Machine-learning estimates, not calculations

Formula	Symmetry	System	Functional	Result
monoclinic ZrO2	-	In replacing a Zr atom beside substitutional Ge on the Zr sublattice	estimated HSE06	energy lowering upon pairing, Ge_Zr(0) + In_Zr(-1) → Ge_Zr–In_Zr(-1) 0.2 eV
4H-SiC	-	Ni at an interstitial site immediately neighbouring the B-on-C substitution	ML-estimated HSE06	fixed-charge binding energy for B_C(-1) + Ni_i(+1) → B_C–Ni_i(0) 1.26 eV
monoclinic HfO2	-	Ti substituting for Hf paired with a Na atom at an interstitial site	estimated HSE06	association energy for Ti_Hf(+1) + Na_i(+1) → Ti_Hf–Na_i(+2) 0.31 eV
silicon	-	single P atom replacing Si with C substituting for Si as its nearest neighbour	ML-HSE06	fixed-charge binding energy (q = 0) -0.09 eV
wurtzite GaN	P63mc	substitutional Br on the N site adjacent to F occupying one N site	ML-estimated HSE06	complex binding energy, Br_N(0) + F_N(0) → Br_N–F_N(0) 0.9 eV
wurtzite AlN	-	Te-on-N substitution immediately neighbouring C at a site normally held by Al	surrogate HSE06	energy lowering upon pairing, C_Al(+2) + Te_N(+2) → C_Al–Te_N(+4) 1.23 eV
α-Al2O3	-	Cl_O-Cu_i pair	ML-estimated HSE06	binding energy (positive if they attract) (Fermi level at the conduction band's bottom) 0.85 eV